Rough figures, taken from calculations and perturbed at random

HfO2 (space group Pca21), Al on Hf's site next to Ti on Hf's site | approximate HSE06 | E_b (positive if bound) for E_F at midgap: 0.45 eV